Estimated by a model fitted to DFT

compound, system, theory, result
monoclinic HfO2, interstitial Au atom carrying total charge +2, ML-HSE06, hopping barrier for long-range diffusion 3.37 eV
3C-SiC, interstitial Ti atoms carrying total charge +1, surrogate r2SCAN, migration enthalpy 2.35 eV